* AlGaAs (Al content 37.5%)/InAlAs (In content 68.75%) heterostructure on GaAs0.375Sb0.625(001): ML-HSE06+SOC (remark: this method failed a lab check) ΔE_c (In0.6875Al0.3125As relative to Al0.375Ga0.625As) -0.26 eV
* orthorhombic Au5Pd2Sr (Pbam): ML-r²SCAN intraband plasma frequency 4.55 eV